# Output of a DFT surrogate

When Sb2Se3(100) [Pnma] with a Mo3B2(110) [P4/mbm] overlayer is calculated with ML-r2SCAN+rVV10 (remark: this method failed a lab check), the interface separation energy is 2.7 J/m2.